# Learned estimates of DFT results for materials that may not exist (not calculations)

When the (130) surface plane of Gd3InS6 in Pnnm, No. 58 (from the bulk band edges) is calculated with ML-HSE06 hybrid DFT, the ionization potential is 6.32 eV.
When Mn16Nb3Zn4Ga in I4mm, No. 107 is calculated with ML-r2SCAN meta-GGA, the plasma energy ħω_p is 1.96 eV.
We ran ML-r2SCAN meta-GGA on Na5WSbSe2S6 in P-4m2, No. 115 and found that its electron effective mass is 1.64 m_e.
When cubic AgCl(100) with a cubic TbZn(100) overlayer is calculated with ML-r²SCAN+rVV10 (remark: this method failed a lab check), the work per unit area to separate the interface into two free surfaces is 2.58 J m-2.
We ran ML-r²SCAN+rVV10 on SrSc2Se4 in Fd-3m, No. 227 and found that its electron effective mass is 0.87 m_e.
When a dilute Bi impurity in Mn in I-43m, No. 217 is calculated with ML-r2SCAN meta-GGA, the solution energy E_sol (elemental solute reference) is 0.65 eV.
When Ba2H2Te in I4/mmm, No. 139 is calculated with ML-r²SCAN+rVV10, without spin-orbit coupling, averaged at 300 K, over all directions, the average effective mass of holes is 0.54 m_e.
We ran ML-r2SCAN meta-GGA on Y3BAs2Te2 in P2/m and found that its B_0 is 61 GPa.
When Li3ScAl4Sb3As3 in P-3m1, No. 164 is calculated with ML-HSE06 hybrid DFT, the predicted bandgap energy is 0.66 eV.
When Cs3Na2CuSb2 in Cm is calculated with ML-r²SCAN+rVV10, the electron effective mass is 0.32 m_e.
We ran ML-r2SCAN meta-GGA on the (111) surface plane of SrB3O4(OH)3 in P21/c, No. 14 and found that its ionization potential is 6.57 eV.
We ran ML-r2SCAN meta-GGA on a neutral N-site vacancy in U3N5 in C2/c, No. 15 (N-rich growth conditions) and found that its defect formation enthalpy ΔH_f is 1.78 eV.